This document contains no calculations or measurements, only machine-learned estimates of what each named method would give. Some random noise has been added.

In the ML-HSE06 description of Al substituting for Si immediately neighbouring Ru at an interstitial site in silicon, the neutral-pair binding energy is 1.6 eV.
The ML-HSE06 pair binding energy for Cd on the Zn sublattice as a nearest neighbour of N at an interstitial site in ZnO (remark: all defects neutral) is about 0.7 eV.
The ML-r2SCAN+rVV10 value of the impurity-modified work of separation for Au(111) bonded to W2C(111) (ζ-Fe2N structure) with 3/4 ML of F in between (remark: this method has passed no lab check, and failed one on pairs that react) is 0.6 J/m2.
The ML-HSE06 value of the neutral binding energy (referenced to the two isolated neutral defects, positive if pairing is favoured) for a pair of adjacent defects in bixbyite In2O3 comprising the Ba-on-In substitution and Mn occupying one In site is about 1.0 eV.
Property: dopant segregation energy (best interface site relative to the semiconductor interior, negative if the interface is preferred); system: the Te-on-Si substitution in the interfacial region of Pd2Ge/SiGe(001) (remark: an idealized interface); ML-r2SCAN value: -1.8 eV.
